Rough figures, taken from calculations and perturbed at random.

Approximate hybrid DFT (HSE06) puts the segregation energy (from the interior of In0.5Ga0.5As) for magnesium substituted for gallium or indium at the interface between In₀.₅Ga₀.₅As and the InP(001) substrate (1.43×10¹⁴ atoms/cm²) at -0.04 eV.
Note that the approximate DFT (r2SCAN) segregation energy (from the interior of Si0.75Ge0.25) for the Si/Si₀.₇₅Ge₀.₂₅(001) heterojunction with Na incorporated interstitially at the interface (0.83×10¹⁴ atoms/cm²) (remark: the alloy is an ordered stand-in) is about -0.05 eV.
The approximate hybrid DFT (HSE06) result for the segregation energy (from the interior of Si) of O as an interstitial at the interface of Si0.5Ge0.5 on Si(110) (1.19×10¹⁴ per cm²) (remark: the alloy is an ordered stand-in) is -0.20 eV.
As for sulfur substituted for arsenic or phosphorus at the interface between In₀.₅Ga₀.₅As and the InP(001) substrate (0.72×10¹⁴ atoms/cm²), the segregation energy (from the interior of In0.5Ga0.5As) with approximate DFT (r2SCAN) comes out at -0.05 eV.
